Neural-network predictions (not first-principles results).

We ran ML-DFT (r2SCAN) on the (01-12) surface of ZnZr(BO3)2 (space group R-3) and found that its surface energy per unit area is 0.87 J/m^2.